Properties predicted by machine learning for materials that may not exist (not first-principles results).

BaWO₄ (101) with a TiN (001) overlayer | ML-r2SCAN+rVV10 (remark: this method failed a lab check) | work of separation: 0.6 J/m²
Ir(111) on SrSnO3(001) (orthorhombic perovskite structure) | ML-r2SCAN+rVV10 (remark: this method failed a lab check) | work of separation: 1.9 J/m²
B-terminated ScB₂ (112̄1) with an Y (0001) overlayer | ML-r2SCAN+rVV10 (remark: this method failed a lab check) | work of separation: 4.1 J/m²
Sr-terminated SrZrO₃ (010) with a Bi (0001) overlayer | ML-r2SCAN+rVV10 (remark: this method failed a lab check) | work of separation: 0.4 J/m²
B-terminated AlB₂ (0001) with a Fe (110) overlayer | ML-r2SCAN+rVV10 (remark: this method failed a lab check) | work of separation: 4.6 J/m²
Li₂O (111) with a Pb (111) overlayer | ML-r2SCAN+rVV10 (remark: this method failed a lab check) | work of separation: 0.4 J/m²
CdF₂ (111) with an Os (0001) overlayer | ML-r2SCAN+rVV10 (remark: this method failed a lab check) | work of separation: 1.0 J/m²
N-terminated Ta₂N (112̄1) with a Rh (111) overlayer | ML-r2SCAN+rVV10 (remark: this method failed a lab check) | work of separation: 3.4 J/m²
LaPO₄ (001) with a Pd (001) overlayer | ML-r2SCAN+rVV10 (remark: this method failed a lab check) | work of separation: 0.9 J/m²
RuSi (110) with a Ni (001) overlayer | ML-r2SCAN+rVV10 (remark: this method failed a lab check) | work of separation: 4.4 J/m²
Fe(110) on LaScO3(100) (orthorhombic perovskite structure) | ML-r2SCAN+rVV10 (remark: this method failed a lab check) | work of separation: 1.8 J/m²
BeO (112̄0) with a Cu (001) overlayer | ML-r2SCAN+rVV10 (remark: this method failed a lab check) | work of separation: 0.7 J/m²
SrHfO₃ (001) with a Fe (110) overlayer | ML-r2SCAN+rVV10 (remark: this method failed a lab check) | work of separation: 1.8 J/m²
Rh(111) on SiC(11−20) (4H structure) | ML-r2SCAN+rVV10 (remark: this method failed a lab check) | work of separation: 3.7 J/m²
Sn(100) on TiAl-ended Ti3AlC(111) (antiperovskite structure) | ML-r2SCAN+rVV10 (remark: this method failed a lab check) | work of separation: 2.8 J/m²
BaF₂ (111) with an Ir (111) overlayer | ML-r2SCAN+rVV10 (remark: this method failed a lab check) | work of separation: 0.6 J/m²
V(110) on NiSi(011) (MnP structure) | ML-r2SCAN+rVV10 (remark: this method failed a lab check) | work of separation: 4.3 J/m²
Li₃PO₄ (010) with a Rh (001) overlayer | ML-r2SCAN+rVV10 (remark: this method failed a lab check) | work of separation: 0.8 J/m²
AlF₃ (112̄0) with a CuPd (110) overlayer | ML-r2SCAN+rVV10 (remark: this method failed a lab check) | work of separation: 0.3 J/m²
LiF (001) with a Rh (001) overlayer | ML-r2SCAN+rVV10 (remark: this method failed a lab check) | work of separation: 0.5 J/m²
TiAl(101) on ScB2(10−11) (aluminium diboride structure) | ML-r2SCAN+rVV10 (remark: this method failed a lab check) | work of separation: 3.2 J/m²
Nb₂C (011̄2) with a K (110) overlayer | ML-r2SCAN+rVV10 (remark: this method failed a lab check) | work of separation: 0.9 J/m²
BaWO₄ (101) with an Al (001) overlayer | ML-r2SCAN+rVV10 (remark: this method failed a lab check) | work of separation: 0.5 J/m²
Au(111) on ScB2(10−11) (aluminium diboride structure) | ML-r2SCAN+rVV10 (remark: this method failed a lab check) | work of separation: 2.8 J/m²